Approximate values from a learned model for known or invented materials

ML-HSEsol run on Tl24Cd7PbI40 (space group I-4m2) finished: formation energy per atom = -0.7 eV/atom